Estimates for ideal, clean interfaces

Calculations on a film of hexagonal Mg(0001) on Pu2C3-type Y2C3(100) with ML-estimated r2SCAN+rVV10 yield an interfacial work of separation of 1.3 J/m^2. Calculations on a film of hexagonal LaZn5(0001) on hexagonal NdGa2(0001) with ML-estimated r2SCAN+rVV10 yield an interfacial work of separation of 2.54 J/m^2. Calculations on a film of hexagonal CuS(0001) on fluorite-type NiSi2(111) with ML-estimated r2SCAN+rVV10 yield an interfacial work of separation of 2.01 J/m^2. With ML-estimated r2SCAN+rVV10, we obtain for a film of cubic Cu3NbSe4(100) on monoclinic Al2O3(100) an interfacial work of separation of 0.56 J/m^2. Calculations on I4/mcm Zr2Ni(110) on Cmcm Pd3S(001) with ML-estimated r2SCAN+rVV10 yield an interfacial work of separation of 4.52 J/m^2. With ML-estimated r2SCAN+rVV10, we obtain for a film of trigonal CaZn2P2(10-11) on cubic InSb(110) an interfacial work of separation of 0.39 J/m^2. With ML-estimated r2SCAN+rVV10, we obtain for a film of orthorhombic TiSi(110) on cubic Bi4Si3O12(110) (remark: this method failed a lab check: work of separation) an interfacial work of separation of 1.69 J/m^2. With ML-estimated r2SCAN+rVV10, we obtain for R-3m PtTe(0001) on Fm-3m Ag(100) an interfacial work of separation of 1.21 J/m^2.